Compound	Method	Remark	Work of separation [J/m²]
P63/mmc Nb2AlC(0001) on Pm-3m RbGeI3(100)	ML-r2SCAN+rVV10	this method failed a lab check	2.12
1T'-MoTe2(001) on LaSb5O12(10-11)	ML-r2SCAN+rVV10	this method failed a lab check	0.33
TiAl3(101) on FeSe2(101)	ML-r2SCAN+rVV10	this method failed a lab check	2.34
InI(010) on BaAgSb(10-10)	ML-r2SCAN+rVV10	this method failed a lab check	0.48